crystalline Ag3Cu/a-ZrO2 gate stack by ML-r²SCAN (remark: a learned potential made the glass) → rigid work of separation 0.54 J/m2
BiScO3/PbHfO3 heterojunction (substrate: SrTiO3(001)) by an ML model of a dielectric-dependent hybrid+SOC (remark: this method failed a lab check) → valence band lineup (BiScO3 measured from PbHfO3) 0.10 eV